Q: What does ML-HSEsol give for Ba2AsBr (R-3m) (remark: without LO-TO splitting)?
A: The highest phonon wavenumber at q = 0 (without LO–TO splitting) is 147 cm⁻¹.

Q: What does ML-r2SCAN with hybrid band edges give for the GaAs–amorphous Ho2O3 interface (remark: a learned potential made the glass; this method failed a lab check; 4f levels left out)?
A: The ΔEc (Ho2O3 relative to GaAs) is 1.7 eV.

Task: estimate the ML-DFT-HSE06 result for KEr2Cu3Se5 (Cmcm) (remark: 4f levels left out).
Answer: predicted band-gap energy 2.1 eV

Q: What does ML-r2SCAN+rVV10 with HSE06 band edges give for a cubic YNiSb(110)/tetragonal CaHI(001) junction?
A: The ΔEv (YNiSb relative to CaHI) is 3.4 eV.

Task: estimate the ML-HSE06+SOC result for the Sn0.0625Ge0.9375/Al0.75In0.25As interface, pseudomorphic on GaAs(001) (remark: this method failed a lab check).
Answer: ΔEc (In0.25Al0.75As relative to Ge0.9375Sn0.0625) 0.2 eV

Task: estimate the ML-r2SCAN with HSE06 band edges result for TiCu on 6H-SiC(0001) (remark: this method failed a lab check).
Answer: Schottky barrier to the conduction band 0.9 eV

Q: What does ML-r2SCAN+rVV10 with HSE06 band edges give for tantalum substituting for indium (Ta_In) in HgIn4P4S (No. 160) (remark: further charges may be stable)?
A: The E(0/−1) - E_VBM is 1.4 eV.

Q: What does ML-r2SCAN+rVV10 give for the (010) surface of Ba2ZnBi2 (Cmc21) (from the bulk band edges)?
A: The valence band maximum below the vacuum level is 2.7 eV.